Within ML-r²SCAN with HSE06 band edges, AuAl2 in contact with 4H-SiC (000-1) (remark: this method failed a lab check) is found to have a Schottky barrier Φn of 2.2 eV.

Within ML-r²SCAN with HSE06 band edges, Hf4CuSi4 in contact with c-BN (001) (remark: this method failed a lab check) is found to have a Schottky barrier Φn of 3.1 eV.